Values estimated by a neural network for real and hypothetical materials

[an ML model of a learned potential] amorphous Mg58Si42 oxynitride with 21% N: density = 2.8 g/cm³
[ML-DFT (r2SCAN)] RhPdGaAl (P4mm), (203) surface: work function = 4.7 eV
[ML-r2SCAN+rVV10 with HSE06 band edges] Ag2CdSnTeSe3 (Cm), Sn vacancy, in the growth that favours it most (remark: further charges may be stable): formation energy with Fermi level in mid gap = 2.3 eV
[ML-RPBE] Ca2 In3 Zn1 (112) surface (Pmm2): adsorption energy of S by RPBE = -1.7 eV
[ML-hybrid DFT (HSE06)] F6 Mn1 Th1 (211) surface (I23), from the bulk band edges: ionization potential = 8.1 eV
[ML-r2SCAN+rVV10] a-B₀.₈₄Zr₀.₁₆O₀.₂₆₂N₀.₈₇₈ (remark: a learned potential made the glass): Young's modulus = 138 GPa
[ML-r2SCAN with HSE06 band edges] BeTe(001)–Ti₂Ga₃ interface (remark: this method failed a lab check): electron barrier = 1.7 eV
[ML-DFT (r2SCAN)] Ca3 Lu2 O6 (C2/m): static dielectric constant = 15